Machine-learning estimates, not calculations

compound & theory & interfacial work of separation [J m⁻²] \\
\hline
Fm-3m Rb2O(110) on F-43m AlAs(110) & ML-estimated r2SCAN+rVV10 & 1.22 \\